Estimates for ideal, clean interfaces

Pm-3m LaPd3(110) on Pm-3m SrTl(110)
functional: surrogate r²SCAN+rVV10
work of separation (WoS): 2.74 J/m2

TiRe(110)/Co2MnGa(100) interface
functional: surrogate r²SCAN+rVV10
work of separation (WoS): 5.27 J/m2

P63/mmc V2AlC(10-10) on Pm-3n Cr3Si(100)
functional: surrogate r²SCAN+rVV10
work of separation (WoS): 3.12 J/m2

Hf(0001)/NdOCl(001) interface
functional: surrogate r²SCAN+rVV10
remark: this method failed a lab check: work of separation
work of separation (WoS): 0.88 J/m2

Cs2HgO2(001)/Sr4As2O(001) interface
functional: surrogate r²SCAN+rVV10
work of separation (WoS): 0.47 J/m2

Pd(111)/rhombohedral MoB2-structured MoB2(01−12)
functional: surrogate r²SCAN+rVV10
remark: this method has passed no lab check, and failed one on pairs that react
interfacial cleavage energy: 3.95 J/m2

AlAs(100)/ScAl3C3(0001) interface
functional: surrogate r²SCAN+rVV10
work of separation (WoS): 2.81 J/m2

Ti2InN(0001)/Ti3O(0001) interface
functional: surrogate r²SCAN+rVV10
work of separation (WoS): 4.82 J/m2

Nb3B2(100)/HfTe2(0001) interface
functional: surrogate r²SCAN+rVV10
work of separation (WoS): 1.51 J/m2

Fe(111)/1T'-MoTe2(001) interface
functional: surrogate r²SCAN+rVV10
work of separation (WoS): 1.52 J/m2

Nb5Te4(100)/PbSe(110) interface
functional: surrogate r²SCAN+rVV10
remark: this method failed a lab check: work of separation
work of separation (WoS): 0.33 J/m2

LaNi2(110)/AlN(10-10) interface
functional: surrogate r²SCAN+rVV10
remark: this method failed a lab check: work of separation
work of separation (WoS): 2.26 J/m2

Cu2SiS3(010)/KrF2(112) interface
functional: surrogate r²SCAN+rVV10
work of separation (WoS): 2.2 J/m2

Ti(0001)/zircon-structured HfSiO4(101)
functional: surrogate r²SCAN+rVV10
remark: this method failed a lab check: a work of adhesion's change between two substrates
interfacial cleavage energy: 2.4 J/m2

Cmce CoGe2(110) on Fm-3m Cu(111)
functional: surrogate r²SCAN+rVV10
work of separation (WoS): 2.76 J/m2

Ti(0001)/Ca-terminated orthorhombic perovskite-structured CaZrO3(010)
functional: surrogate r²SCAN+rVV10
remark: this method failed a lab check: a work of adhesion's change between two substrates
interfacial cleavage energy: 1.81 J/m2

Ti2GaN(0001)/YAlO3(110) interface
functional: surrogate r²SCAN+rVV10
remark: this method failed a lab check: work of separation
work of separation (WoS): 2.32 J/m2

RuAl(110)/Sr4P2O(101) interface
functional: surrogate r²SCAN+rVV10
remark: this method failed a lab check: work of separation
work of separation (WoS): 1.58 J/m2

PtIn2(111)/InGaO3(10-10) interface
functional: surrogate r²SCAN+rVV10
remark: this method failed a lab check: work of separation
work of separation (WoS): 1.11 J/m2

Na(110)/rock salt-structured MgO(110)
functional: surrogate r²SCAN+rVV10
remark: this method failed a lab check: a work of adhesion's change between two substrates
interfacial cleavage energy: 1.08 J/m2

IrO2(110)/K2UO4(001) interface
functional: surrogate r²SCAN+rVV10
remark: this method failed a lab check: work of separation
work of separation (WoS): 0.83 J/m2

TbMg(100)/NaH(100) interface
functional: surrogate r²SCAN+rVV10
remark: this method failed a lab check: work of separation
work of separation (WoS): 0.85 J/m2

TbZn(100)/TbMg(100) interface
functional: surrogate r²SCAN+rVV10
work of separation (WoS): 2.46 J/m2

Hf3Te2(001)/Tc(10-10) interface
functional: surrogate r²SCAN+rVV10
work of separation (WoS): 1.58 J/m2